Machine-learning estimates, not calculations

Si2N2O(110)–Hf(0001) interface / surrogate r2SCAN+rVV10 (remark: this method failed its lab check) / work of separation W_sep: 2.77 J/m²